Predictions of a model fitted to DFT for known or invented materials.

Q: What does ML-r2SCAN+rVV10 shifted to the HSE06 gap give for LiCaSbBr6 [P312]?
A: The birefringence at long wavelengths is 0.0248.

Task: estimate the ML-r2SCAN+rVV10 shifted to the HSE06 gap result for BaSrCaS3 [P1].
Answer: efficiency of an ideal solar cell 0.5 μm thick by direct absorption 1.1 %

Task: estimate the ML-DFT-r2SCAN result for Sn₃Zr [Pm3̄m].
Answer: sunlight absorbed by an opaque piece 26.8 %

Task: estimate the ML-r2SCAN shifted to the HSE06 gap result for La₆Ce₃N₁₀ [Cm].
Answer: birefringence at long wavelengths 0.064